Estimates for ideal, clean interfaces

Pd3Sn(100) [Pm-3m]/SiSe2(110) [Ibam] interface by ML-estimated r2SCAN+rVV10 (remark: this method failed a lab check: work of separation) → work of separation 0.96 J m⁻²
Zn(0001) [P63/mmc]/TbN(100) [Fm-3m] interface by ML-estimated r2SCAN+rVV10 (remark: this method failed a lab check: work of separation) → work of separation 1.13 J m⁻²
Pd3B(110) [Pnma]/MoTe2(001) [P21/m] interface by ML-estimated r2SCAN+rVV10 → work of separation 1.15 J m⁻²
Fm-3m TaN(100) on Pm-3m ScAl3(111) by ML-estimated r2SCAN+rVV10 → work of separation 2.1 J m⁻²
Na2O(111) [Fm-3m]/CuInSe2(101) [I-42d] interface by ML-estimated r2SCAN+rVV10 → work of separation 0.39 J m⁻²
Nb(110) [Im-3m]/Ag3Sn(100) [Pmmn] interface by ML-estimated r2SCAN+rVV10 → work of separation 3.16 J m⁻²
Ti5Se4(110) [I4/m]/BeS(110) [F-43m] interface by ML-estimated r2SCAN+rVV10 (remark: this method failed a lab check: work of separation) → work of separation 0.54 J m⁻²
Pnma Fe3C(010) on P6322 Ni3N(0001) by ML-estimated r2SCAN+rVV10 → work of separation 4.7 J m⁻²
LaGa2(10-12) [P6/mmm]/AlInAs2(001) [P-4m2] [zincblende (100)] interface by ML-estimated r2SCAN+rVV10 (remark: this method failed a lab check: work of separation) → work of separation 1.88 J m⁻²
Pt(110) [Fm-3m]/TaB2(0001) [P6/mmm] interface by ML-estimated r2SCAN+rVV10 → work of separation 5.98 J m⁻²
Hf(10-10) [P63/mmc]/CuMnAs(100) [P4/nmm] interface by ML-estimated r2SCAN+rVV10 → work of separation 3.19 J m⁻²
F-43m NiMnSb(111) on P63/mmc PtSb(10-10) by ML-estimated r2SCAN+rVV10 → work of separation 2.26 J m⁻²
P21/c MoO2(100) on Pm-3m LuPd(111) by ML-estimated r2SCAN+rVV10 → work of separation 2.39 J m⁻²
AlB2(0001) [P6/mmm]/HfTe3(001) [P21/m] interface by ML-estimated r2SCAN+rVV10 → work of separation 0.51 J m⁻²
Hf3Te2(001) [I4/mmm]/Ti6Ge5(010) [Ibam] interface by ML-estimated r2SCAN+rVV10 → work of separation 0.81 J m⁻²
SmRh(111) [Pm-3m]/Na(100) [Im-3m] interface by ML-estimated r2SCAN+rVV10 → work of separation 1.36 J m⁻²
Ni3Sn4(001) [C2/m]/LaGa2(10-12) [P6/mmm] interface by ML-estimated r2SCAN+rVV10 → work of separation 1.95 J m⁻²
WSi2(110) [I4/mmm]/Bi2Te3(0001) [R-3m] interface by ML-estimated r2SCAN+rVV10 (remark: this method failed a lab check: work of separation) → work of separation 1.48 J m⁻²
Pmmn RuB2(100) on P42/mnm ZnF2(100) by ML-estimated r2SCAN+rVV10 (remark: this method failed a lab check: work of separation) → work of separation 1.29 J m⁻²
RbH(110) [Fm-3m]/CuGaS2(110) [I-42d] interface by ML-estimated r2SCAN+rVV10 → work of separation 0.61 J m⁻²
Pm-3m CoGa(110) on Im-3m Li(110) by ML-estimated r2SCAN+rVV10 → work of separation 2.05 J m⁻²
I4/m Nb4N5(100) on P63/mmc Cd(10-10) by ML-estimated r2SCAN+rVV10 → work of separation 1.29 J m⁻²
Ru5Si3(010) [Pbam]/AlB2(0001) [P6/mmm] interface by ML-estimated r2SCAN+rVV10 → work of separation 4.24 J m⁻²
Nb3Sn(100) [Pm-3n]/Cu3VS4(110) [P-43m] interface by ML-estimated r2SCAN+rVV10 (remark: this method failed a lab check: work of separation) → work of separation 2.22 J m⁻²